Hg2NiCd6Zn3O12 [Pc, #7]; ML-r2SCAN (remark: without LO-TO splitting); maximum zone-center phonon frequency (no LO-TO splitting): 553 cm^-1
Zn3SbP [I4_1/acd, #142]; ML-r2SCAN+rVV10; heat of formation: -0.1 eV atom⁻¹
Ra2N [P-3m1, #164]; ML-r2SCAN; elastic shear modulus: 6 GPa
interface between platinum silicide and a-SiO2; ML-r2SCAN (remark: a learned potential made the glass); W_sep (unrelaxed): 0.6 J/m²
Na2N [Immm], (015) surface; ML-r2SCAN; surface formation energy: 0.2 J/m²
Zn3Ge(100) surface [Pm-3m, #221]; ML-r2SCAN; oxygen adsorption energy calculated with the r²SCAN functional: 0.2 eV
Zn3Cr5 [I4/mcm, #140], neutral vacancy on the Zn sublattice, Zn-rich limit; ML-r2SCAN; defect formation energy: 1.4 eV
Au2Pt5Mg [I4/mmm, #139]; ML-r2SCAN; B_0: 204 GPa
nickel arsenide (10-11) (P6_3/mmc)/rubidium iodide (100) (Fm-3m); ML-r2SCAN+rVV10 with HSE06 band edges (remark: this method failed a lab check); electron Schottky barrier: 2.0 eV
Sr4LuRe2O12 [R-3m]; ML-r2SCAN (remark: without LO-TO splitting); maximum zone-center phonon frequency (no LO-TO splitting): 860 cm^-1
Pt2AlTh3 [Cmcm, #63], neutral vacancy on the Al sublattice, Al-rich limit; ML-r2SCAN; defect formation energy: 2.1 eV
Fm-3m LaSb(100) on R-3 MgPSe3(0001); ML-r2SCAN+rVV10 with HSE06 band edges (remark: this method failed a lab check); electron Schottky barrier: 0.5 eV
lutetium orthotantalate [P2/c, #13], Na-for-Lu substitution; an ML model of the study of a defect (r2SCAN, against HSE06's band edges, with one trapped carrier's self-interaction removed) (remark: further charges may be stable); defect formation energy for a midgap Fermi level, minimized over the allowed atomic chemical potentials: 0.4 eV
SnGe9 [P2/c, #13]; ML-HSE06; predicted band-gap energy: 0.5 eV
Fm-3m TiN(100) on R-3m Bi2GeTe4(0001); ML-r2SCAN+rVV10 with HSE06 band edges (remark: this method failed a lab check); electron Schottky barrier: -0.7 eV
lanthanum(0001) (P6_3/mmc)/lanthanum oxyselenide (01-11) (P-3m1); ML-r2SCAN+rVV10 with HSE06 band edges (remark: this method failed a lab check); electron Schottky barrier: 0.5 eV
GaAlCa2Si8N14(11-1) surface [C2/m, #12], from the bulk band edges; ML-HSE06; valence band maximum below the vacuum level: 6.1 eV
HgPd8Na3 [R3m, #160]; ML-r2SCAN; B_0: 103 GPa
BiGaLa [P3m1, #156]; ML-r2SCAN+rVV10; B_0: 56 GPa
interface between NbRu and a-Al2O3, interfacial oxygen 4.5 nm⁻²; ML-r2SCAN (remark: a learned potential made the glass); W_sep (unrelaxed): 2.5 J/m²
a-Si28Hf5.3O66.7; ML-r2SCAN (remark: a learned potential made the glass); ε_s: 5.0
amorphous Al0.39P0.25Zr0.22Sr0.14O1.79; ML-r2SCAN+rVV10 (remark: a learned potential made the glass); Young's modulus E: 86 GPa
Ba6Sb2PN [P2_1/c, #14]; ML-r2SCAN+rVV10; predicted band-gap energy: 1.1 eV
yttrium selenide fluoride [P4/nmm, #129]; ML-r2SCAN; m_h*: 0.6 mₑ
HfW2/zinc sulfide (001) stack; ML-r2SCAN with HSE06 band edges (remark: this method failed a lab check); electron Schottky barrier: 1.0 eV
VWNaO6 [P4_2nm, #102]; ML-r2SCAN; B_0: 116 GPa
W3Al4Zr2Mg2N13(100) surface [P1, #1]; ML-RPBE; RPBE ΔE_ads(*H): -0.7 eV
Zn0.8125Mg0.1875S0.125Se0.875/Al0.8125Ga0.1875As0.875Sb0.125 grown on GaAs(001); ML-HSE06 with spin–orbit coupling (remark: this method failed a lab check); valence band discontinuity ΔE_v (positive if higher in the first layer): -1.1 eV
cobalt(II) tantalate(001) surface [Pbcn, #60], from the bulk band edges; ML-r2SCAN+U; valence band maximum below the vacuum level: 7.4 eV
NiGe3 [P-1, #2]; ML-r2SCAN; heat of formation: 0.0 eV atom⁻¹
Zn3CuAg2(01-18) surface [R-3m, #166]; ML-r2SCAN; work function: 4.5 eV
bismuth oxychloride monolayer supported on molybdenum(100); ML-r2SCAN+rVV10; W_ad (unrelaxed): 1.1 J/m²